Neural-network predictions for real and hypothetical materials

1. AgAsOCl4 (P21/c, no. 14): ML-r2SCAN + spin-orbit coupling conduction-band spin splitting 0.0 meV